Rough figures, taken from calculations and perturbed at random

We ran approximate HSE06 on the Sr_Hf-V_O complex in polar orthorhombic HfO2 and found that its binding energy (positive if they attract) (Fermi level at mid-gap) is 2.37 eV.